Estimated by a model fitted to DFT

{"formula": "bixbyite indium sesquioxide", "case": "fluorine–boron complex (Fᵢ–B_In)", "xc": "estimated hybrid DFT (HSE06)", "remark": "shallow levels aren't counted", "(0/+) charge transition level above the VBM [eV]": 0.65}